At the ML-r2SCAN meta-GGA level, K5Rb3Sb4Hf4O24 in P-43m shows a K0 of 165 GPa.
According to ML-r2SCAN meta-GGA, MnNb2V7Ag2S20 in I4/mmm has a K0 of 57 GPa.
According to ML-r2SCAN meta-GGA, Ca3V12Co2Ag2P11 in P-3m1 has a K0 of 119 GPa.
According to ML-r2SCAN meta-GGA, Zr3GaY4 in Pmmm has a K0 of 62 GPa.
At the ML-r2SCAN meta-GGA level, ordered ZnCd0.5Hg0.5P2Se7 in Pnma shows a K0 of 20.6 GPa.
According to ML-r2SCAN+rVV10, CsTl5Br2Cl6 in Cmcm has a K0 of 19.7 GPa.
At the ML-r2SCAN meta-GGA level, Y3ScTl4Ge4 in Cm shows a K0 of 57 GPa.
At the ML-r2SCAN meta-GGA level, Rh2AuMg3 in Pm-3m shows a K0 of 125 GPa.
According to ML-r2SCAN meta-GGA, BaTeAl2In4 in R-3m has a K0 of 39.2 GPa.
According to ML-r2SCAN+U, Co3AgF12 in C2/c has a K0 of 35.4 GPa.
According to ML-r2SCAN meta-GGA, FeNiAg3Sn3Se10 in P3m1 has a K0 of 58 GPa.
At the ML-r2SCAN meta-GGA level, CaBiMnNbO6 in P21 shows a K0 of 119 GPa.